* Cu15La4Y in P4/mmm: ML-DFT-r2SCAN estimated VBM–CBM gap 0.0 eV
* Cl2OPd2(112) in I4_1/amd: ML-DFT-r2SCAN ionization energy 6.2 eV
* a-As–Te (28 at.% As and 72 at.% Te): ML-r²SCAN+rVV10 (remark: a learned potential made the glass) mass density 5.5 g/cc
* rhombohedral CsICl2(01-12)/tetragonal ZnSnP2(101): ML-r²SCAN+rVV10 with HSE06 band edges ΔE_v (film relative to the substrate) -1.2 eV
* Ag3Al7CaIn7Zn in P3m1: ML-DFT-r2SCAN unscreened plasma frequency 5.3 eV
* RhZn3 in I4/mmm: ML-r²SCAN, quasi-harmonic to first order r²SCAN orientation-averaged coefficient of linear thermal expansion at room temperature 14 ppm/°C
* Mg4Zn3As2O12 in C2/c: ML-DFT-r2SCAN electron effective mass m* 0.4 mₑ
* BeHfO4 in I4_1md: ML-r²SCAN+U effective mass of holes 1.8 mₑ
* Pd2Ga on c-BN(110): ML-DFT-r2SCAN interfacial energy γ 4.0 J m-2
* Zn3Te2S in Cc, Al on Zn's site: ML-DFT-HSE06 (remark: further charges may be stable) (+1/0) donor level above the valence band 2.3 eV
* CaH6Ni2 in Pmma: ML-DFT-r2SCAN estimated VBM–CBM gap 0.0 eV
* O3PSc in P6_3mc, neutral O vacancy, O-rich chemical potentials: ML-DFT-r2SCAN formation energy 5.1 eV
* amorphous Sb71Y21Ta8 oxide: ML-DFT-r2SCAN (remark: a learned potential made the glass) estimated band gap including tail states 2.8 eV
* AcFSe(10-11) in P6_3/mmc: ML-r²SCAN+rVV10 ionization energy 5.3 eV
* ordered GaCuSi1.5Sn1.5 in P-1: ML-DFT-r2SCAN formation energy 0.1 eV per atom
* HgCd2Zn2 in R-3m: ML-r²SCAN+rVV10, from the Fermi surface average plasma frequency 8.2 eV
* trigonal Sm2O2S(01-11) on TiO2(110) (P4_2/mnm): ML-r²SCAN+rVV10 (remark: this method failed a lab check) work per unit area to separate the interface into two free surfaces 0.8 J m-2
* hexagonal Al5C3N(0001) on cubic BaF2(111), coincidence cell 2: ML-r²SCAN+rVV10 (remark: this method failed a lab check) work per unit area to separate the interface into two free surfaces 0.6 J m-2
* La2O4Sr in P1: ML-HSEsol formation energy -3.3 eV per atom
* InAlAs2(001)–CuGa2 interface: ML-r²SCAN with HSE06 band edges (remark: this method failed a lab check) n-type Schottky barrier 0.6 eV
* ZrC(110) with a CuPd(110) overlayer: ML-r²SCAN+rVV10 (remark: this method failed a lab check) reversible work per unit area to separate the interface into two free surfaces 3.8 J m-2
* As4Ba2Bi6O19 in R-3m: ML-DFT-r2SCAN effective mass of holes 2.9 mₑ
* AgAl6La in P4/mmm: ML-DFT-r2SCAN elastic shear modulus 42 GPa
* CaBe2(PO4)2 in P21/c, N on P's site: ML-DFT-HSE06 (remark: further charges may be stable) (0/−1) acceptor level above the valence band 4.2 eV
* KMgO4SnTl in R3c, Tl-on-Mg antisite defect: ML-r²SCAN with HSE06 band edges (remark: further charges may be stable) (+1/0) donor level above the valence band 1.5 eV
* KSnSe4 in P4/nbm, at 300 K: ML-r²SCAN+rVV10 monoisotopic lattice thermal conductivity 0.9 W/(m·K)
* crystalline YTaN2 gate electrode on HfO2: ML-DFT-r2SCAN (remark: a learned potential made the glass; this method failed a lab check) metal gate effective work function 3.6 eV
* Mn3SSe2(110) in Cmcm: ML-r²SCAN+rVV10 surface energy per unit area 0.7 J m-2
* CClGdIN in Pnma: ML-DFT-r2SCAN electron effective mass m* 22 mₑ
* Si0.375Ge0.5625Sn0.0625–Hg0.25Mg0.75S0.625Se0.375 heterointerface, pseudomorphic on Ge(110): ML-HSE06+SOC (remark: this method failed a lab check) ΔE_c (second layer relative to the first layer) -0.2 eV
* Zn2PtO4 in Imma, (110) surface: ML-r²SCAN+rVV10 surface energy per unit area 1.7 J m-2
* Sr0.5Pb0.5Ti0.75Ge0.25O3–Sr0.5Pb0.5Zr0.5Ti0.5O3 heterointerface, pseudomorphic on SrTiO3(001): an ML model of a dielectric-dependent hybrid+SOC (remark: this method failed a lab check) ΔE_c (second layer relative to the first layer) 0.6 eV